Machine-learning estimates for known or invented materials:

When Hf3CuLa2Ca2O12 (P4/mmm) is calculated with ML-r²SCAN shifted to the HSE06 gap, the onset of direct absorption at 10 per μm is 4.1 eV. When NO3I (P2_12_12_1) is calculated with ML-r²SCAN+rVV10 shifted to the HSE06 gap, the refractive index at long wavelengths is 2.1. We ran ML-r²SCAN+rVV10 with HSE06 band edges on cubic TiN(100) on orthorhombic GeAsSe(001) (remark: this method failed a lab check) and found that its hole barrier is 1.6 eV. When Mg2Cu5Ni (I4/mmm) is calculated with ML-DFT-r2SCAN, the reflectance (550 nm) is 65 %.